ML-r2SCAN gives tetragonal Zr4ZnSi (P4/mcc, tetragonal) a resistivity times mean free path along best axis of 12 ×10⁻¹⁶ Ω m².
ML-r2SCAN gives ScAu2 (Pnma) a resistivity times mean free path along best axis of 14 ×10⁻¹⁶ Ω m².
ML-r2SCAN gives tetragonal CoAgRh2 (P4/mmm, tetragonal) a resistivity times mean free path along best axis of 7 ×10⁻¹⁶ Ω m².
ML-r2SCAN+rVV10 gives trigonal La16C (P3m1, trigonal) a resistivity times mean free path along best axis of 30 ×10⁻¹⁶ Ω m².